Surrogate-model predictions

| formula | method | remark | work of separation [J/m²] |
|---|---|---|---|
| Pa-3 RuTe2(100) on Fm-3m LaP(100) | ML-estimated r²SCAN+rVV10 | - | 0.67 |
| tetragonal TiAlN₂(001) [rock salt (100)]/orthorhombic SrZrO₃(010) interface | ML-estimated r²SCAN+rVV10 | this method failed a lab check: work of separation | 2.75 |
| cubic BaF₂(110)/orthorhombic GdGaO₃(001) interface | ML-estimated r²SCAN+rVV10 | - | 1.1 |
| tetragonal Hf₅Te₄(110)/cubic YMg(100) interface | ML-estimated r²SCAN+rVV10 | - | 1.58 |
| cubic Ni(110)/monoclinic LaTaO₄(100) interface | ML-estimated r²SCAN+rVV10 | this method failed a lab check: work of separation | 1.16 |
| hexagonal VB₂(101̄1)/rhombohedral MoB₂(101̄4) interface | ML-estimated r²SCAN+rVV10 | - | 3.6 |
| cubic ZnGa₂O₄(110)/orthorhombic NiFe₂O₄(100) [spinel (110)] interface | ML-estimated r²SCAN+rVV10 | - | 4.16 |
| tetragonal MgSb₂O₆(001)/cubic CeO₂(111) interface | ML-estimated r²SCAN+rVV10 | - | 1.62 |
| Pt(111) deposited on KCl(001) | ML-estimated r²SCAN+rVV10 | this method failed a lab check: a work of adhesion's change between two substrates | 0.52 |
| P-6m2 WC(10-10) on P-4m2 AlInAs2(112) [zincblende (110)] | ML-estimated r²SCAN+rVV10 | this method failed a lab check: work of separation | 1.72 |
| orthorhombic TaNi₃(001)/cubic C(111) interface | ML-estimated r²SCAN+rVV10 | this method failed a lab check: work of separation | 5.15 |
| cubic YRh₂(100)/tetragonal HfO₂(001) interface | ML-estimated r²SCAN+rVV10 | this method failed a lab check: work of separation | 2.18 |
| cubic GaSb(111)A/rhombohedral RbLaS₂(0001) interface | ML-estimated r²SCAN+rVV10 | - | 0.21 |
| cubic Ir(100)/tetragonal MgSiAs₂(001) interface | ML-estimated r²SCAN+rVV10 | this method failed a lab check: work of separation | 3.7 |
| cubic ScPt₃(100)/tetragonal IrO₂(110) interface | ML-estimated r²SCAN+rVV10 | - | 3.56 |
| cubic NdCd(110)/cubic Cs₂TeCl₆(110) interface | ML-estimated r²SCAN+rVV10 | this method failed a lab check: work of separation | 1.54 |
| tetragonal MoO₂(100)/cubic ThTe(111) interface | ML-estimated r²SCAN+rVV10 | - | 3.05 |
| cubic SrTl(110)/hexagonal NdGa₂(101̄1) interface | ML-estimated r²SCAN+rVV10 | - | 1.58 |
| Cmmm Ta5B6(010) on Pnma Ca3SiO(001) | ML-estimated r²SCAN+rVV10 | this method failed a lab check: work of separation | 1.76 |
| cubic HoRh(111)/W(111) (Pm3̄n) interface | ML-estimated r²SCAN+rVV10 | - | 4.78 |
| tetragonal TiSb₂(110)/tetragonal MgF₂(100) interface | ML-estimated r²SCAN+rVV10 | this method failed a lab check: work of separation | 0.84 |
| cubic Ag(100)/cubic LaPt₂(100) interface | ML-estimated r²SCAN+rVV10 | - | 2.46 |
| P6/mmm ThNi2(10-11) on Fm-3m Cu(110) | ML-estimated r²SCAN+rVV10 | - | 3.05 |
| orthorhombic ZnO₂H₂(101)/HfO₂(100) (Pca2₁) interface | ML-estimated r²SCAN+rVV10 | - | 1.4 |